Machine-learning estimates, not calculations

compound; symmetry; system; theory; result
Cu2O; Pn-3m; C on O's site next to Mg on Cu's site; estimated HSE06; binding energy E_b (positive = bound) for Fermi energy at the valence band edge 0.34 eV
MgO; Fm-3m; Re on Mg's site next to Ti on Mg's site; surrogate HSE06; binding energy E_b (positive = bound) for Re_Mg²⁺ + Ti_Mg²⁺ ⇌ (Re_Mg-Ti_Mg)⁴⁺ -1.61 eV